# Learned estimates of DFT results for materials that may not exist (not simulated directly)

ML-r2SCAN with hybrid band edges predicts that a SiGe3 channel with a Ti0.9Al0.1O1.95 dielectric (remark: a learned potential made the glass; this method failed a lab check) has a conduction band offset (Ti0.9Al0.1O1.95 relative to SiGe3) of 0.77 eV.

ML-r2SCAN with hybrid band edges predicts that a Si channel with a Mg0.9Nb0.1O1.15 dielectric (remark: a learned potential made the glass; this method failed a lab check) has a conduction band offset (Mg0.9Nb0.1O1.15 relative to Si) of 1.40 eV.

ML-r2SCAN with hybrid band edges gives a GaN channel with a Si0.7Zr0.3O1.45N0.36 dielectric (remark: a learned potential made the glass; this method failed a lab check) a conduction band offset (Si0.7Zr0.3O1.45N0.36 relative to GaN) of 2.55 eV.

ML-r2SCAN with hybrid band edges predicts that a GaSb channel with a BeO0.61N0.26 dielectric (remark: a learned potential made the glass; this method failed a lab check) has a conduction band offset (Be1O0.61N0.26 relative to GaSb) of 3.28 eV.

ML-r2SCAN with hybrid band edges predicts that a Ge channel with a Zr0.9Si0.1O2 dielectric (remark: a learned potential made the glass; this method failed a lab check) has a conduction band offset (Zr0.9Si0.1O2 relative to Ge) of 2.26 eV.

ML-r2SCAN with hybrid band edges gives a 4H-SiC channel with a GaO1.29N0.14 dielectric (remark: a learned potential made the glass; this method failed a lab check) a conduction band offset (Ga1O1.29N0.14 relative to 4H-SiC) of -1.13 eV.

ML-r2SCAN with hybrid band edges predicts that a SiGe channel with a Hf0.9Sc0.1O1.95 dielectric (remark: a learned potential made the glass; this method failed a lab check) has a conduction band offset (Hf0.9Sc0.1O1.95 relative to SiGe) of 2.05 eV.

ML-r2SCAN with hybrid band edges gives a 4H-SiC channel with a Sm0.9Al0.1O1.5 dielectric (remark: a learned potential made the glass; this method failed a lab check; 4f levels left out) a conduction band offset (Sm0.9Al0.1O1.5 relative to 4H-SiC) of -0.08 eV.

ML-r2SCAN with hybrid band edges predicts that a GaN channel with an YN dielectric (remark: a learned potential made the glass; this method failed a lab check) has a conduction band offset (YN relative to GaN) of 0.11 eV.

ML-r2SCAN with hybrid band edges predicts that an InAlAs2 channel with a B0.8Al0.2O1.5 dielectric (remark: a learned potential made the glass; this method failed a lab check) has a conduction band offset (B0.8Al0.2O1.5 relative to InAlAs2) of 3.65 eV.

ML-r2SCAN with hybrid band edges gives a 4H-SiC channel with an Al0.9Nb0.1O1.6 dielectric (remark: a learned potential made the glass; this method failed a lab check) a conduction band offset (Al0.9Nb0.1O1.6 relative to 4H-SiC) of 0.72 eV.

ML-r2SCAN with hybrid band edges predicts that an InSb channel with an Al0.9Si0.1O1.33N0.15 dielectric (remark: a learned potential made the glass; this method failed a lab check) has a conduction band offset (Al0.9Si0.1O1.33N0.15 relative to InSb) of 3.41 eV.

ML-r2SCAN with hybrid band edges predicts that a 1L WS2 channel with a Hf0.6Ge0.4O2 dielectric (remark: a learned potential made the glass; this method failed a lab check) has a conduction band offset (Hf0.6Ge0.4O2 relative to WS2) of 1.25 eV.

ML-r2SCAN with hybrid band edges predicts that amorphous Si2Ta2O9 on SiGe3 (remark: a learned potential made the glass; this method failed a lab check) has a conduction band offset (Si2Ta2O9 relative to SiGe3) of 1.70 eV.

ML-r2SCAN with hybrid band edges gives a Ge7Sn channel with a Zr0.8Sr0.2O1.8 dielectric (remark: a learned potential made the glass; this method failed a lab check) a conduction band offset (Zr0.8Sr0.2O1.8 relative to Ge7Sn) of 2.80 eV.

ML-r2SCAN with hybrid band edges gives a GaAs channel with a B2O3 dielectric (remark: a learned potential made the glass; this method failed a lab check) a conduction band offset (B2O3 relative to GaAs) of 4.24 eV.